Estimated by a model fitted to DFT

formula  space group  case  method  remark  result
α-quartz SiO2  -  Si_O substitution next to an extra, interstitial oxygen atom  ML-predicted HSE06  shallow levels aren't counted  ε(+2/+1) − E_V 2.01 eV
ceria (CeO2)  -  one C atom in place of a host Ce atom adjacent to Na occupying one Ce site  ML-estimated HSE06  shallow levels aren't counted  ε(-2/-3) above the valence band maximum 1.51 eV
CuAu-type InGaAs2  -  Na on Ga's site next to Na on Ga's site, an ordered alloy  estimated HSE06  shallow levels aren't counted  E(-1/-2) − E_VBM 0.32 eV
rutile GeO2  -  interstitial H directly beside the Cu-on-Ge substitution  estimated HSE06  shallow levels aren't counted  thermodynamic charge transition level (+1/0) from the valence band 0.39 eV
α-Al2O3  -  Ga-on-Al substitution in the first coordination shell of one Mo atom in place of a host Al atom  ML-HSE06  shallow levels aren't counted  location of ε(-1/-2) above the valence band edge 7.37 eV
rutile TiO2  P42/mnm  Ta at a site normally held by Ti next to the H interstitial  ML-predicted HSE06  shallow levels aren't counted  ε(+2/0) above the valence band maximum 3.11 eV
4H-SiC  -  C in place of one Si atom paired with Ca at a Si site  estimated HSE06  shallow levels aren't counted  0/-1 charge-state transition energy above the VBM 1.02 eV
monoclinic HfO2  -  first-neighbour pair formed by the Br-on-O substitution and the Ti-on-Hf substitution  ML-HSE06  shallow levels aren't counted  transition level above valence band (+1/0) 3.44 eV